| Crystal | Space group | Functional | Bare plasma frequency ω$_{pl}$ [eV] |
|---|---|---|---|
| IrRuPtAg | F-43m | ML-r²SCAN | 5.63 |
| Sc2Ga14Sb3P6Au6 | P2 | ML-r²SCAN | 2.38 |